Compound  Space group  Functional  Elastic constant (C11) [GPa]
Ca15HgO16  Im-3m  ML-r2SCAN  208
Sc2MnGe  P21/m  ML-r2SCAN  143